* Cr4GaSi (P4/mmm): ML-HSE estimated electronic band gap 0.0 eV
* LiMn(TeO4)2 (I-4m2): ML-HSE estimated electronic band gap 1.5 eV
* CaMgS2 (Pmma): ML-GW (G0W0@HSE06) estimated electronic band gap 4.7 eV
* Ba2Bi2O2Te3 (C2/m): ML-HSE06+D3 estimated electronic band gap 1.4 eV
* LiMg2Al2In3Se18 (P2/c): ML-HSE estimated electronic band gap 1.8 eV
* Cs8Ni7ZnO12 (R3): ML-HSE estimated electronic band gap 3.2 eV
* Cu2Ag3Au15 (P3): ML-HSE estimated electronic band gap 0.0 eV
* ordered CsIn0.5Ga0.5O2 (I-4): ML-HSE estimated electronic band gap 3.9 eV